Approximate values from a learned model for known or invented materials.

When Fm$\bar{3}$m Au(111)/P2$_{1}$/c Sr$_{2}$B$_{2}$O$_{5}$(001) is calculated with ML-r2SCAN+rVV10 (remark: this method failed a lab check), the work of separation per unit area is 0.70 J/m².
We ran ML-HSE06, on the structure from r2SCAN on ordered Mg$_{0.5}$Zn$_{0.5}$O (R$\bar{3}$m) and found that its electronic contribution to the relative permittivity at the HSE06 level is 3.57.
We ran ML-HSE06+SOC on the MgS$_{0.25}$Se$_{0.625}$Te$_{0.125}$/In$_{0.5}$Al$_{0.375}$Ga$_{0.125}$As$_{0.875}$P$_{0.125}$ interface grown on In$_{0.625}$Al$_{0.375}$As(001) (remark: this method failed a lab check) and found that its conduction band offset of the second layer with respect to the first layer is -0.64 eV.
We ran ML-r2SCAN+rVV10 with HSE06 band edges on Fm-3m Ag(100) on P2/c MgWO4(11-1) (remark: this method failed a lab check) and found that its electron injection barrier is 0.47 eV.
When MgUB2O7 (Pbcm) is calculated with ML-HSE06, the predicted bandgap is 4.20 eV.
We ran ML-r2SCAN+rVV10 on Li$_{2}$ZnSiSn$_{4}$ (Pmn2$_{1}$) and found that its bulk modulus B is 47.7 GPa.
When the interface between YIr$_{2}$ and InGaP$_{2}$(001) is calculated with ML-r2SCAN with HSE06 band edges (remark: this method failed a lab check), the electron injection barrier is 0.56 eV.
We ran ML-r2SCAN+U and HSE06 on CaTaSbO$_{6}$ (P$\bar{3}$1c) and found that its static relative permittivity is 12.8.
When I$\bar{4}$ Ni$_{3}$P(110)/R3m InGaZnO$_{4}$(11$\bar{2}$0) is calculated with ML-r2SCAN+rVV10 (remark: this method failed a lab check), the work of separation per unit area is 1.43 J/m².
We ran ML-r2SCAN on the Pt$_{3}$Re/HfO$_{2}$ interface, interfacial oxygen 7 nm⁻² (remark: a learned potential made the glass) and found that its unrelaxed work of separation is 2.37 J/m².
We ran ML-HSE06 on K2BaPb4 (C2/c) and found that its predicted bandgap is 0.25 eV.
We ran ML-r2SCAN on a-Zn$_{0.18}$Sb$_{0.22}$Se$_{0.6}$ (remark: a learned potential made the glass) and found that its ε$_{s}$ is 20.4.
We ran ML-r2SCAN on crystalline Mo3NbN4 on amorphous ZrO2 (remark: a learned potential made the glass) and found that its unrelaxed work of separation is 2.30 J/m².
We ran ML-r2SCAN on Ca$_{3}$BN$_{3}$ (Cmcm) and found that its hole effective mass is 1.03 m0.
We ran ML-r2SCAN on Y$_{3}$AgPd$_{5}$ (P$\bar{6}$2m) and found that its predicted bandgap is 0.00 eV.
We ran ML-r2SCAN with HSE06 band edges on Al on Mg's site in Ca2MgWO6 (P21/c) (in the growth that favours it most) (remark: further charges may be stable) and found that its E$_{form}$ (E$_{F}$ at midgap) is -1.18 eV.
When Na$_{3}$Hg$_{2}$Al$_{3}$Te$_{8}$ (P$\bar{4}$) is calculated with ML-r2SCAN, the κ$_{L}$ (avg., isotopically pure, 300 K, r2SCAN-BTE) is 0.40 W/m·K.
We ran ML-r2SCAN+U on ordered K$_{0.5}$Rb$_{0.5}$O$_{3}$ (Im$\bar{3}$m) and found that its effective mass of electrons is 5.8 m0.
When Zr$_{5}$Al$_{3}$N (I4/m) is calculated with ML-r2SCAN, the average linear thermal expansivity at room temperature is 7.6 ppm/°C.
We ran ML-r2SCAN on Mn$_{3}$Al (Immm) and found that its bulk modulus B is 83 GPa.
When Mn3GeSi5 (P4/nmm) is calculated with ML-r2SCAN, the bulk modulus B is 188 GPa.
When a-As–Se (40 at.% As and 60 at.% Se) is calculated with ML-r2SCAN+D3 (remark: a learned potential made the glass), the formation energy per atom is -0.02 eV atom⁻¹.
We ran ML-r2SCAN with HSE06 band edges on the interface between Rh and 4H-SiC(000$\bar{1}$) (remark: this method failed a lab check) and found that its electron injection barrier is 1.23 eV.
When Na3NbS4 (Fdd2) is calculated with ML-r2SCAN+rVV10 (remark: without LO-TO splitting), the highest Γ-point phonon frequency is 441 cm⁻¹.